ML-r2SCAN+rVV10 with HSE06 band edges gives a film of Sc2C(01-11) on CuNbO3(110) (remark: this method failed a lab check) a Schottky barrier height for electrons of 0.3 eV.
ML-r2SCAN+rVV10 with HSE06 band edges gives a film of WTe2(001) on CaS(100) (remark: this method failed a lab check) a Schottky barrier height for electrons of 2.5 eV.
ML-r2SCAN+rVV10 with HSE06 band edges predicts that a film of NbB2(10-11) on Pb2ZrTiO6(110) [perovskite (100)] (remark: this method failed a lab check) has a Schottky barrier height for electrons of 0.9 eV.
ML-r2SCAN+rVV10 with HSE06 band edges gives a film of Co2Si(001) on MgWO4(010) (remark: this method failed a lab check) a Schottky barrier height for electrons of 0.6 eV.
ML-r2SCAN+rVV10 with HSE06 band edges gives I4/m Nb5Se4(100) on P63/mmc BN(0001) (remark: this method failed a lab check) a Schottky barrier height for electrons of 2.8 eV.
ML-r2SCAN+rVV10 with HSE06 band edges predicts that a film of Pd(111) on TiNiSn(100) (remark: this method failed a lab check) has a Schottky barrier height for electrons of 0.1 eV.
ML-r2SCAN+rVV10 with HSE06 band edges predicts that a film of Ag(100) on AcOCl(001) (remark: this method failed a lab check) has a Schottky barrier height for electrons of 1.7 eV.
ML-r2SCAN+rVV10 with HSE06 band edges gives a film of CoS2(100) on NiBr2(0001) (remark: this method failed a lab check) a Schottky barrier height for electrons of 1.1 eV.